Learned estimates of DFT results for materials that may not exist

ML-r2SCAN+rVV10 run on amorphous 60Al2O3–40Lu2O3 (mol%) (remark: a learned potential made the glass) finished: mass density (ρ) = 5.93 g/cm³
ML-r2SCAN+rVV10 run on amorphous Ga36As9Se55 (remark: a learned potential made the glass) finished: mass density (ρ) = 4.74 g/cm³
ML-r2SCAN+rVV10 run on amorphous Sb25S52Si23 (remark: a learned potential made the glass) finished: mass density (ρ) = 3.07 g/cm³
ML-r2SCAN+rVV10 run on amorphous Ge40Se6Te51Sn3 (remark: a learned potential made the glass) finished: mass density (ρ) = 5.45 g/cm³
ML-r2SCAN+rVV10 run on amorphous 48PbO–41SiO2–11TiO2 (mol%) (remark: a learned potential made the glass) finished: mass density (ρ) = 5.75 g/cm³
ML-r2SCAN+rVV10 run on amorphous Ge29Si9Se62 (remark: a learned potential made the glass) finished: mass density (ρ) = 4.11 g/cm³
ML-r²SCAN run on amorphous Co57Fe17P16Ta10 (remark: a learned potential made the glass) finished: mass density (ρ) = 9.41 g/cm³
ML-r2SCAN+rVV10 run on amorphous Ge14Te76S10 (remark: a learned potential made the glass) finished: mass density (ρ) = 5.26 g/cm³
ML-r2SCAN+rVV10 run on amorphous 72.9TiO2–10.5Ta2O5–16.6GeO2 (mol%) (remark: a learned potential made the glass) finished: mass density (ρ) = 4.86 g/cm³
ML-r2SCAN+rVV10 run on amorphous Ge31Te31Se21S17 (remark: a learned potential made the glass) finished: mass density (ρ) = 4.47 g/cm³
ML-r2SCAN+rVV10 run on amorphous In37Al29Si19Sn15 oxide (remark: a learned potential made the glass) finished: mass density (ρ) = 5.00 g/cm³
ML-r²SCAN run on amorphous Fe37P37B26 (remark: a learned potential made the glass) finished: mass density (ρ) = 5.40 g/cm³